These calculated values have been blurred a little, so none is exact

According to approximate HSE06, the Sc_Hf substitutional defect adjacent to S on the O sublattice in monoclinic HfO2 (remark: a level of S_O–Sc_Hf may be missing) has a defect-pair binding energy for S_O(0) + Sc_Hf(-1) → S_O–Sc_Hf(-1) of 0.43 eV.